{"compound": "interface between silver(001) and lithium chloride (110)", "method": "ML-r2SCAN+rVV10", "remark": "this method failed a lab check", "W_sep [J m-2]": 0.46}
{"compound": "P63/mmc Dy(0001) on I-42d SiO2(100), fit 2", "method": "ML-r2SCAN+rVV10", "remark": "this method failed a lab check", "W_sep [J m-2]": 3.28}